Estimated by a model fitted to DFT

When YCuS2(001) [Pnma] covered by RbHoS2(11-20) [R-3m] is calculated with ML-estimated r²SCAN+rVV10, the work per unit area to separate the interface into two free surfaces is 0.54 J/m^2.
When Co(111) [Fm-3m] covered by Pd(110) [Fm-3m] is calculated with ML-estimated r²SCAN+rVV10, the work per unit area to separate the interface into two free surfaces is 3.48 J/m^2.
We ran ML-estimated r²SCAN+rVV10 on Fe(110) on YAlO3(100) (orthorhombic perovskite structure) (remark: this method failed a lab check: a work of adhesion's change between two substrates) and found that its reversible work per unit area to separate the interface into two free surfaces is 1.75 J/m^2.
When SiO2(101) [P41212] covered by MgCu2(111) [Fd-3m] is calculated with ML-estimated r²SCAN+rVV10 (remark: this method failed a lab check: work of separation), the work per unit area to separate the interface into two free surfaces is 2.85 J/m^2.
When Cu2ZnGeSe4(101) [I-42m] covered by TiSe2(0001) [P-3m1] is calculated with ML-estimated r²SCAN+rVV10 (remark: this method failed a lab check: work of separation), the work per unit area to separate the interface into two free surfaces is 0.28 J/m^2.
When MoO2(100) [P42/mnm] covered by Nb3Pt(110) [Pm-3n] is calculated with ML-estimated r²SCAN+rVV10, the work per unit area to separate the interface into two free surfaces is 3.69 J/m^2.
We ran ML-estimated r²SCAN+rVV10 on TlBr(110) [Pm-3m] covered by SrHfO3(010) [Pnma] and found that its work per unit area to separate the interface into two free surfaces is 0.76 J/m^2.
When P-31m Ta2N(10-10) on P42/mmc PtS(112) is calculated with ML-estimated r²SCAN+rVV10 (remark: this method failed a lab check: work of separation), the work per unit area to separate the interface into two free surfaces is 3.42 J/m^2.
When Cu2ZnSnS4(100) [I-4] covered by Hf3Ge(100) [P42/n] is calculated with ML-estimated r²SCAN+rVV10 (remark: this method failed a lab check: work of separation), the work per unit area to separate the interface into two free surfaces is 3.44 J/m^2.
When LaCrO3(100) [Pnma] covered by Ta2B(101) [I4/mcm] is calculated with ML-estimated r²SCAN+rVV10 (remark: this method failed a lab check: work of separation), the work per unit area to separate the interface into two free surfaces is 3.22 J/m^2.
We ran ML-estimated r²SCAN+rVV10 on BiGaO3(001) [Pcca] covered by BaSiN2(010) [Cmce] and found that its work per unit area to separate the interface into two free surfaces is 0.59 J/m^2.
When Ti(0001) on Mo-ended Mo2B(001) (CuAl2 structure) is calculated with ML-estimated r²SCAN+rVV10 (remark: this method has passed no lab check, and failed one on pairs that react), the reversible work per unit area to separate the interface into two free surfaces is 5.19 J/m^2.